A machine-learned model estimated all of the following values to approximate the stated functional; they are not calculations or measurements. Some random noise has been added.

Modelling the Ru interstitial with Ru on the Ge sublattice as its nearest neighbour in Ge (Fd-3m) with surrogate HSE06, one finds that the pairing energy (isolated neutral defects minus neutral pair, positive if bound) is 1.42 eV.
With exchange and correlation described by surrogate HSE06, the binding energy for a substitutional Zn atom paired with a single Li interstitial at nearest-neighbour distance in Si (remark: all defects neutral) is 1.5 eV.
The predicted interstitial binding energy (relative to the existing neutral cluster and a distant neutral interstitial, positive if bound) for the Li_i defect attached to a vacancy with four In on neighbouring lattice sites in Ge, using surrogate HSE06, is 0.7 eV.
For a pair of adjacent defects in SiGe, ordered as zinc blende (the real alloy is random) comprising the W interstitial and Be occupying one Ge site (remark: all defects neutral), the defect-pair binding energy at the surrogate HSE06 level of theory is about 1.3 eV.
In the case of SiGe, ordered as zinc blende (the real alloy is random) with the F_i defect sitting right next to Mg on the Ge sublattice, the pair binding energy (neutral charge states, negative if unbound) from surrogate HSE06 is 2.26 eV.
For the defect binding energy (pair and separate parts all uncharged, positive means bound) of the nearest-neighbour pair of a single Ni interstitial and H on a host lattice site in germanium, surrogate HSE06 yields 2.6 eV.
Within the surrogate HSE06 approximation, the pairing energy (isolated neutral defects minus neutral pair, positive if bound) for an interstitial B atom with the Pd_Ge substitutional defect as its nearest neighbour in SiGe takes the value 2.92 eV.
Within surrogate HSE06, the neutral complex binding energy for SiGe (F-43m) containing Al at an interstitial site and Sn at a site normally held by Ge as nearest neighbours comes to 0.58 eV.
In this work, the total binding energy (neutral cluster relative to all its separate neutral parts, positive if bound) for a cluster of one Bi and three Si substituted next to a vacancy in germanium at the surrogate HSE06 level is about 1.81 eV.
At the surrogate HSE06 level, the binding energy for Br at a site normally held by Si directly beside a single Mg atom replacing Si in SiGe (remark: all defects neutral) is about 1.4 eV.
With exchange and correlation described by surrogate HSE06, the interstitial binding energy (relative to the existing neutral cluster and a distant neutral interstitial, positive if bound) for Na at an interstitial site bound to a cluster of four S substituted next to a vacancy in germanium is 2.12 eV.
The surrogate HSE06 value of the interstitial binding energy (relative to the existing neutral cluster and a distant neutral interstitial, positive if bound) for the complex formed when an interstitial N atom joins the vacancy-dopant cluster S3V in Si (Fd-3m) is 1.4 eV.
For the interstitial-to-cluster binding energy of silicon containing the W_i defect attached to the vacancy-centred C3V cluster (remark: all defects neutral), surrogate HSE06 yields 3.8 eV.
If you need the sequential binding energy (energy with which the preformed neutral cluster holds one further neutral interstitial) for an extra Na atom between lattice sites added to a complex of one vacancy and three Zn on adjoining lattice sites in germanium, surrogate HSE06 gives 2.08 eV.
In this work, the defect-pair binding energy for the 1NN complex of the Mn_Ge substitutional defect with Zn on a host lattice site in germanium (remark: all defects neutral) at the surrogate HSE06 level is 0.0 eV.
Turning to the Br-on-Si substitution and an extra Al atom between lattice sites side by side in SiGe, ordered as zinc blende (the real alloy is random), the surrogate HSE06 neutral binding energy (referenced to the two isolated neutral defects, positive if pairing is favoured) amounts to 2.8 eV.
In the case of the nearest-neighbour pair of the C-on-Si substitution and the Sb-on-Si substitution in silicon, the binding energy (energy released when two neutral defects form a neutral pair) from surrogate HSE06 is 0.23 eV.
